Estimates, from a fitted model

For each compound: ML-estimated direct band-gap energy [eV]; ML-estimated formation enthalpy [eV/atom]; ML-estimated average volume per atom [Å³ per atom]; ML-estimated ε_0; ML-estimated total thermal conductivity [W/(m K)]
Er0.02Gd0.98N = 1.27 -1.8 15.47 45 7.0
Br3Cd3EuI5 = 2.84 -1.1 35.8 9 0.58
GeS0.2O0.8 = 2.53 -1.1 17.07 14 2.39
La1.29Bi0.71S3 = 1.79 -1.7 24.3 40 0.87
BrSb [No. 63] = 1.36 -0.41 32.8 22 1.08
Ni10(PO4)6(OH)2 = 4.34 -1.9 10.36 6.7 3.97
Cd8Ga6Te6Se9S2 = 1.91 -0.65 27.7 10 1.00
GaP0.97Bi0.03 = 2.20 -0.49 20.6 12 33.0
In0.04SSn0.96 [No. 62] = 1.26 -0.52 24.7 31 1.20
GaSeCl7 = 3.85 -0.8 28.8 5.0 0.98
NiAl2S4 = 1.82 -1.1 18.37 10 4.49
Ca2MgAs2 = 2.15 -1.2 25.3 14 2.17
Ge0.68Sn0.32S = 1.44 -0.42 22.0 25 1.00
FeNbO3 = 1.28 -2.3 11.11 21 3.63
Pb0.61Sr0.39Ti0.995Mn0.005O3 = 3.49 -2.9 12.36 430 2.31
Si3Ga4 = 1.16 -0.03 19.43 26 4.51